rhombohedral ordered SrYZr<sub>0.75</sub>Ti<sub>0.25</sub>Sb<sub>3</sub> [R3m] by ML-DFT-r2SCAN => shear modulus 32 GPa